Surrogate-model predictions for materials that may not exist:

FeBMo2P [P6/mmm], (10-12) surface
functional: ML-r2SCAN
E_vac − E_F: 4.3 eV

1L MoS2 on an AuIn2(111) electrode
functional: ML-r2SCAN+rVV10
work of adhesion W_adh for rigid separation: 0.5 J m⁻²

Te–Lu–Ti–La–O glass (27.94 at.% Te, 4.09 at.% Lu, 1.7 at.% Ti, 0.34 at.% La and 65.93 at.% O)
functional: ML-r2SCAN
remark: a learned potential made the glass
dielectric constant κ (static): 20

Ac2HfP2N6 [R-3m, no. 166]
functional: ML-r2SCAN
formation energy per atom: -1.4 eV atom⁻¹

In0.4375Ga0.5625As/AlAs0.3125Sb0.6875 heterostructure, coherently strained to (110)-oriented InP
functional: ML-HSE06 + spin-orbit coupling
remark: this method failed a lab check
hole barrier from In0.4375Ga0.5625As into AlAs0.3125Sb0.6875: -0.2 eV

ScHfSb (scandium hafnium antimonide) [I4/mmm, no. 139]
functional: ML-r2SCAN
predicted VBM–CBM gap: 0.0 eV

Gd4Bi2O9 (gadolinium bismuth oxide) [Pbcn, no. 60], (010) slab
functional: ML-r2SCAN+U+rVV10
ionisation energy: 4.8 eV

film of tetragonal WSi2(101) on rhombohedral CaSnO3(0001)
functional: ML-r2SCAN+rVV10 with HSE06 band edges
remark: this method failed a lab check
barrier height Φ_Bn: 1.8 eV

film of cubic LaTe(100) on tetragonal Ba2ZrO4(001)
functional: ML-r2SCAN+rVV10 with HSE06 band edges
remark: this method failed a lab check
barrier height Φ_Bn: 0.3 eV

Na2W3S4 [R-3], Fe on W's site
functional: ML-DD-RSH-CAM
remark: further charges may be stable
(0/-) level relative to the valence band maximum: 0.7 eV

MgInSi [I4/mmm], (112) surface
functional: ML-PBEsol
E_vac − E_F: 4.0 eV

Sr2La8Si5CO26 [P1, no. 1]
functional: ML-r2SCAN
remark: without LO-TO splitting
highest-frequency Γ mode without LO–TO splitting: 1224 1/cm

Mg4Si2P [C2/m]
functional: ML-r2SCAN
ħω_p: 3.1 eV

Hf–La–Sr–O glass (20.3 at.% Hf, 9.4 at.% La, 7.9 at.% Sr and 62.5 at.% O)
functional: ML-r2SCAN
remark: a learned potential made the glass
dielectric constant κ (static): 19

Si–Hf–O glass (30 at.% Si, 3.3 at.% Hf and 66.7 at.% O)
functional: ML-r2SCAN
remark: a learned potential made the glass
dielectric constant κ (static): 4.5

In0.125Al0.125Ga0.75As/AlP heterostructure, coherently strained to (001)-oriented GaAs
functional: ML-HSE06 + spin-orbit coupling
remark: this method failed a lab check
electron barrier from In0.125Al0.125Ga0.75As into AlP: -0.3 eV